Machine-learning estimates, not calculations

ZrSiO4 (space group I41/amd), Hf migration by the interstitial mechanism, zircon-type, charge +4
functional: surrogate r2SCAN
hopping barrier for long-range diffusion: 1.09 eV

cubic Y2O3, Al_Y substitution next to S on the O site
functional: ML-estimated HSE06
remark: shallow levels aren't counted
E(+4/+2) − E_VBM: 1.32 eV

alpha-quartz SiO2, vanadium in an interstitial position next to Ge on the Si site
functional: ML-HSE
binding energy (positive if bound) for neutral defects: 1.18 eV

α-Al2O3, Ca substituting for Al next to a F atom occupying an O site
functional: surrogate HSE06
binding energy (positive if they attract) (Ca_Al(+1) + F_O(+1) → Ca_Al–F_O(+2)): 0.26 eV

bixbyite In2O3, -4 state of Cu_In with a neighbouring V_In
functional: ML-estimated r2SCAN
energy barrier for diffusion (excluding formation): 1.86 eV

ZB GaAs, lanthanum at a gallium site paired with titanium substituting for gallium
functional: estimated HSE06
pair binding energy for a Fermi level at the conduction band's bottom: 0.09 eV

CuAu-type InGaAs2, P occupying one As site with W substituting for Ga as its nearest neighbour, an ordered alloy
functional: ML-predicted HSE06
remark: shallow levels aren't counted
(+2/+1) level measured from the valence band maximum: 0.13 eV

m-ZrO2, oxygen atom at an interstitial site beside a beryllium interstitial
functional: ML-HSE06
remark: shallow levels aren't counted
0/-2 thermodynamic level (from VBM): 4.82 eV

garnet Y3Al5O12, O-site C with an adjacent O vacancy [0]
functional: ML-predicted r2SCAN
migration barrier: 2.32 eV

2H-WS2 (space group P63/mmc), C on S's site next to Fe on W's site
functional: surrogate HSE06
binding energy (positive if they attract) (C_S(-1) + Fe_W(0) → C_S–Fe_W(-1)): 0.15 eV

argutite (GeO2), substitutional silver on the germanium sublattice next to calcium in place of one germanium atom
functional: surrogate HSE06
binding energy evaluated at mid-gap: -0.24 eV

zinc-blende BAs, vacancy-mediated Sr_B (V_B partner) carrying total charge 0
functional: ML-estimated HSE06
activation energy for migration: 3.74 eV